Within ML-r²SCAN, BaBiO3 in P21 is found to have an average linear thermal expansion coefficient at 300 K of 12 ×10⁻⁶ K⁻¹.
bilayer YOCl was studied in ML-r²SCAN+rVV10 (remark: this method failed a lab check), where its ideal work of separation equals 0.27 J/m².
Within an ML model of a dielectric-dependent hybrid + spin-orbit coupling, a β-Al0.25In0.5Ga1.25O3/β-Ga1.75In0.25O3 heterostructure, pseudomorphic on β-Al0.5Ga1.5O3(−201) (remark: this method failed a lab check) is found to have a conduction band offset Ec(β-In0.25Ga1.75O3) − Ec(β-Al0.25In0.5Ga1.25O3) of 0.0 eV.
A Mn dopant on a Mg site (Mn_Mg) in ordered Mg0.25Hg0.25Cd0.5Se in I-42m, No. 121 was studied in ML-HSE (remark: further charges may be stable), where its (+1/0) CTL above the VBM equals 0.0 eV.